* amorphous Zr0.7Ca0.3O1.7 on GaN: ML-r2SCAN with hybrid band edges (remark: a learned potential made the glass; this method failed a lab check) electron injection barrier 1.6 eV
* bilayer ThSe2Cl2: ML-r2SCAN+rVV10 (remark: this method failed a lab check) work of adhesion (Wad) 0.23 J m⁻²